| Formula | Symmetry | Method | Remark | Result |
|---|---|---|---|---|
| monoclinic ordered Sc<sub>0.5</sub>In<sub>1.5</sub>Zn<sub>4</sub>I<sub>5</sub>N<sub>3</sub> | No. 4 | ML-r2SCAN+rVV10 | - | modulus of elasticity in shear 18 GPa |
| orthorhombic scandium gold gallium germanide Sc<sub>2</sub>AuGa<sub>3</sub>Ge<sub>3</sub> | No. 38 | ML-DFT-r2SCAN | - | enthalpy of formation -0.4 eV/atom |
| SiO<sub>2</sub>-Sc<sub>2</sub>O<sub>3</sub>-Y<sub>2</sub>O<sub>3</sub> glass (molar ratio 65.8:26.2:8.1) | - | ML-DFT-HSE06 | a learned potential made the glass | predicted band gap E<sub>g</sub> including band-tail states 5.6 eV |
| monolayer ZrS3 on Au(100) | - | ML-r2SCAN+rVV10 with HSE06 band edges | this method failed a lab check | barrier height Φ<sub>Bn</sub> 0.2 eV |